Machine-learning estimates for real and hypothetical materials.

| formula | space group | theory | wavelength (dip in reflectance) [nm] |
|---|---|---|---|
| Al3TiLa3Ca | P4/mmm | ML-r²SCAN | 534 |
| Cu12ZnTa3Mg16Sr8 | P-4m2 | ML-r²SCAN | 513 |
| ScCo4Nb | F-43m | ML-r²SCAN | 491 |
| MgRu4Sc5 | P4/mmm | ML-r²SCAN | 536 |
| Mo5Au6Si | Immm | ML-r²SCAN | 526 |
| ZnVIr2 | P4/mmm | ML-r²SCAN | 494 |
| Ru3Hf2Sc | P-3m1 | ML-r²SCAN | 426 |
| ScZr3C2Si2 | P3m1 | ML-r²SCAN | 520 |
| Zr4HfY3N8 | R-3m | ML-r²SCAN | 438 |
| NdCd2Bi4P2 | Pmm2 | ML-r²SCAN+rVV10 | 534 |
| AlZnMg14 | Amm2 | ML-r²SCAN | 557 |
| InBa4CuMg2 | R-3m | ML-r²SCAN | 625 |
| AgZn23Zr6 | Amm2 | ML-r²SCAN | 448 |
| BaSr2Ag2Sn2 | R-3m | ML-r²SCAN | 414 |
| Sn9Ag14Al6Ti10Ca21 | P-1 | ML-r²SCAN | 488 |
| IrHfLa | P4/nmm | ML-r²SCAN | 479 |
| Co10ZrLa | Pmmm | ML-r²SCAN | 506 |
| GaLa6Sb2 | P-62m | ML-r²SCAN | 487 |
| PdRhTe4 | P21/c | ML-r²SCAN+rVV10 | 599 |
| CoTi16Si31 | C2 | ML-r²SCAN | 500 |
| Ga3Pd2NiZrHf2 | Amm2 | ML-r²SCAN | 492 |
| BeAg2GaTe4 | I-42m | ML-r²SCAN+rVV10 | 634 |
| Al6HfSc2 | P6/mmm | ML-r²SCAN | 537 |
| Ag2HgGeSe2S2 | Fmm2 | ML-r²SCAN+rVV10 | 509 |